Machine-learning estimates for possibly hypothetical materials (not simulated directly).

With an ML model of a dielectric-dependent hybrid + SOC, we obtain for the interface of PbHfxSn1−xO3 (x = 0.25) with PbGeO3, strained to NdGaO3 (001) (remark: this method failed a lab check) an electron barrier from the first layer into the second of -2.30 eV. With an ML model of a dielectric-dependent hybrid + SOC, we obtain for the interface of PbZrxTi1−xO3 (x = 0.25) with PbTiO3, strained to SrZrO3 (001) (remark: this method failed a lab check) an electron barrier from the first layer into the second of 0.00 eV. With an ML model of a dielectric-dependent hybrid + SOC, we obtain for the interface of β-(InxGa1−x)2O3 (x = 0.25) with β-AlGaO3, strained to β-In0.25Ga1.75O3 (−201) (remark: this method failed a lab check) an electron barrier from the first layer into the second of 0.88 eV. Calculations on the interface of NaTaO3 with KNbO3, strained to NaTa0.25Nb0.75O3 (001) with an ML model of a dielectric-dependent hybrid + SOC (remark: this method failed a lab check) yield an electron barrier from the first layer into the second of -1.18 eV.